Surrogate-model predictions

film of TiN(100) on Hf2S(0001) by ML-predicted r2SCAN+rVV10 -> separation work 2.97 J/m^2
film of Au(111) on RbLaSe2(10-14) by ML-predicted r2SCAN+rVV10 (remark: this method failed a lab check: work of separation) -> separation work 0.8 J/m^2
film of FePd(001) on SrBi2Ta2O9(100) by ML-predicted r2SCAN+rVV10 (remark: this method failed a lab check: work of separation) -> separation work 2.77 J/m^2
MoO3(100)–Li(110) interface by ML-predicted r2SCAN+rVV10 (remark: this method failed a lab check: a work of adhesion's change between two substrates) -> ideal work of separation (W_sep) 4.1 J/m^2
film of ZrSiSe(001) on CuSe2(001) by ML-predicted r2SCAN+rVV10 -> separation work 0.28 J/m^2
film of Co2FeAl(100) on ZrCl2(0001) by ML-predicted r2SCAN+rVV10 (remark: this method failed a lab check: work of separation) -> separation work 0.68 J/m^2
film of Ag2GeO3(011) on ZnF2(100) by ML-predicted r2SCAN+rVV10 -> separation work 0.91 J/m^2
film of In(001) on NaScO2(10-14) by ML-predicted r2SCAN+rVV10 (remark: this method failed a lab check: work of separation) -> separation work 0.51 J/m^2